{"formula": "rhombohedral MnCo3Ni3B", "sg": "No. 166", "xc": "ML-DFT-r2SCAN", "intrinsic resistivity at 300 K [μΩ-cm]": 27}
{"formula": "cubic Mn9Co7", "sg": "No. 221", "xc": "ML-DFT-PBEsol", "intrinsic resistivity at 300 K [μΩ-cm]": 19}
{"formula": "hexagonal Eu3Sn5Rh10", "sg": "No. 174", "xc": "ML-DFT-PBEsol", "intrinsic resistivity at 300 K [μΩ-cm]": 77}
{"formula": "orthorhombic Sc5Ta4", "sg": "No. 62", "xc": "ML-DFT-PBEsol", "intrinsic resistivity at 300 K [μΩ-cm]": 175}